Surrogate-model predictions for materials that may not exist (not simulated directly)

We ran ML-r2SCAN+rVV10 on ML ZrSe₃ on a 1T-TaSe₂ electrode and found that its work of adhesion W_adh for rigid separation is 0.30 J/m2.
When ML PtTe₂ on a HfSiS electrode is calculated with ML-r2SCAN+rVV10, the work of adhesion W_adh for rigid separation is 0.32 J/m2.